crystal, space group, system, theory, result
LaInSe3 (11-20) surface, No. 160, -, ML-r2SCAN, E_ads(O) from r2SCAN 0.58 eV
ZrTa2Mo, Immm, (010) surface, an ML model of the study of adsorption in HSE06 (starting from r2SCAN's structures), E_ads(H) from HSE06 -1.18 eV
Ti2CrRh, P4/mmm, (001) surface, ML-r2SCAN, E_ads(F) from r2SCAN -2.58 eV
ZrB4N, C2/c, (100) surface, ML-RPBE, ΔE_ads(CO) at the RPBE level -1.11 eV
CeAsO3 (010) surface, No. 14, -, ML-RPBE, carbon adsorption energy calculated with the RPBE functional 4.56 eV
Ca3Si10HgN16 (019) surface, No. 62, -, an ML model of the study of adsorption in HSE06 (starting from r2SCAN's structures), E_ads(O) from HSE06 0.63 eV
Au2ZnSiTe4, I-42m, (001) surface, an ML model of the study of adsorption in HSE06 (starting from r2SCAN+rVV10's structures), E_ads(S) from HSE06 0.80 eV
V4GaN2 (023) surface, No. 63, -, ML-r2SCAN, r2SCAN E_ad(OH) -1.89 eV
Th4Ge3N2 (105) surface, No. 139, -, an ML model of the study of adsorption in HSE06 (starting from r2SCAN's structures), E_ads(O) from HSE06 -2.30 eV
Cu3Ga (110) surface, No. 221, -, an ML model of the study of adsorption in HSE06+D4 (starting from r2SCAN+rVV10's structures), energy of adsorption of oxygen from D4-corrected HSE06 0.62 eV
NiTa4W3, Pmmm, (001) surface, ML-RPBE, oxygen adsorption energy calculated with the RPBE functional -2.20 eV
Pt3Ni2Sr4 (10-11) surface, No. 164, -, ML-r2SCAN, E_ads(O) from r2SCAN -1.46 eV